MgAu2GeS4 [P-42c] by ML-r2SCAN+rVV10 => max. phonon frequency 415 cm-1
Ca6Al19Co2Pd3 [R-3m] by ML-DFT (r2SCAN) => imaginary part of the interband dielectric function at 5 eV 6.1
BaAgBSe3 [C2/m] by ML-hybrid DFT (HSE06) => estimated E_gap with SO coupling 1.6 eV
CaMnAgGe [P4/nmm] by ML-DFT (r2SCAN) => spectral reflectance R(λ) at 650 nm 52 %
MnRhIr2 [Amm2] by ML-DFT (r2SCAN) => net magnetization 0.00 Bohr magnetons per atom
BaSrCdP₂ [Cmc2₁] by ML-r2SCAN+rVV10 and r2SCAN => highest infrared-active longitudinal optical mode frequency 290 cm-1
PrNiC₂ [Amm2], neutral Ni vacancy, Ni-rich regime by ML-DFT (r2SCAN) => unrelaxed defect formation energy 2.1 eV
Sn₅Cu₅B₂ [F4̄3m] by ML-DFT (r2SCAN) => total density of states (TDOS) at EF 0.28 per eV per atom